At the ML-DFT-r2SCAN level, ordered Mg$_{0.5}$Zn$_{0.5}$Al$_3$ (Amm2) shows a shear modulus of 34.0 GPa. According to ML-r²SCAN with HSE06 band edges, NbIr3 on 3C-SiC(110) (remark: this method failed a lab check) has an electron barrier of 0.76 eV. At the ML-r²SCAN+rVV10 with HSE06 band edges level, the Se$_{i}$ defect in BaCu$_2$Ge$_3$Au$_2$Se$_{10}$ (I222) (remark: further charges may be stable) shows a transition level above valence band (+1/0) of 0.34 eV. At the ML model of a dielectric-dependent hybrid + spin-orbit coupling level, a β-(Al$_x$Ga$_{1-x}$)$_2$O$_3$ (x = 0.625)/β-Al$_{1.25}$In$_{0.5}$Ga$_{0.25}$O$_3$ heterostructure, coherently strained to (010)-oriented β-Ga$_2$O$_3$ (remark: this method failed a lab check) shows an electron barrier from the first layer into the second of -0.90 eV. At the ML-DFT-HSE06 level, the (112) facet of CaWO$_4$ (I4$_1$/amd) (from the bulk band edges) shows an ionization potential of 8.93 eV. At the ML model of a dielectric-dependent hybrid + spin-orbit coupling level, a SrZrO$_3$/NaSbO$_3$ heterostructure, coherently strained to (001)-oriented Ba$_{0.5}$Pb$_{0.5}$TiO$_3$ (remark: this method failed a lab check) shows a hole barrier from the first layer into the second of 0.22 eV. At the ML-r²SCAN+rVV10 level, SbTi$_2$Se$_4$ (Pnna) shows a formation energy of -1.02 eV/atom. At the ML-DFT-r2SCAN level, Mg4NiBi (Immm) shows a plasma frequency of 3.88 eV.